Machine-learning estimates.

According to ML-r2SCAN with HSE06 band edges, a niobium vacancy (VNb) in orthorhombic BaNb₂O₆ (barium metaniobate) in No. 55 (at the chemical potential limit most favorable to the defect) (remark: further charges may be stable) has a formation energy with Fermi level at valence band top (charge 0) of 5.73 eV.
At the ML-r2SCAN level, monoclinic Y₅Ga₂Ir in No. 15 shows an elastic constant (C13) of 48 GPa.